Estimates, from a fitted model

For each compound: ML-estimated volume per atom V₀ [Å³]; ML-estimated ΔH_f [eV atom⁻¹]; ML-estimated thermal conductivity [W/mK]; ML-estimated temperature of fusion [K]
NH4CdRb6PO5, 18.65 -1.32 0.75 775
LuSiRu, 17.03 -0.87 9.9 2081
CdEuSb, 29.5 -0.81 1.49 1311
CdRbGeP2, 25.6 -0.38 1.86 1041
Cu4SrTe, 18.58 -0.40 20.7 1314
IrGeSn, 18.75 -0.32 21.0 1360
Rb2HgGe3Te8, 35.3 -0.40 0.474 759
BaPd5As (P4/mmm, #123), 18.29 -0.57 26.8 1470
LiAlNbO5H, 10.05 -2.69 2.26 1369
AlH6C2SeBr3, 17.34 -0.48 1.13 401
Gd3BeO5 (P21/c), 12.90 -3.62 2.68 2356
Mo3K3Si2O13, 14.94 -2.42 2.44 1183
Nd9Ta5B2S9O20, 16.03 -3.00 1.83 1831
Na2.98Cu0.02AlSb2, 28.6 -0.46 1.27 896
Ba5Nb2Si11, 23.9 -0.49 6.1 1567
Sr2NaSiSe4F, 24.5 -1.93 0.74 1306
Na3K2BiO4, 17.63 -1.51 1.35 1004
Ga2SrKP3, 24.5 -0.77 2.43 1347
Ag3Tb2CsS5, 23.9 -1.37 0.61 1363
BCeMg2 (P6222, #180), 20.9 -0.26 17.9 1223
Mg2Co3S2, 14.49 -0.68 4.42 1471
TbMn0.6Zn0.4O3 (Pnma, #62), 11.29 -2.95 2.05 1907
C2PdGd, 14.04 -0.39 11.3 1807
Au5Co2F21, 14.01 -1.35 1.58 558
Fe5Y10Br4, 24.7 -0.74 2.03 1390
OsRb2Cl4O2 (I4/mmm, #139), 25.3 -1.44 0.77 628
InAg3Li2BaF10, 13.63 -2.50 0.72 914
Cu4P2O7, 11.72 -1.57 1.68 1015
RbSrGa3H12, 14.99 -0.20 1.94 460
CuH3C5IN2O2, 13.71 -0.16 1.86 581
RuH6C3Au2F8O6, 11.94 -1.25 1.26 438
Nb6Ca3O11, 12.61 -2.85 6.7 2123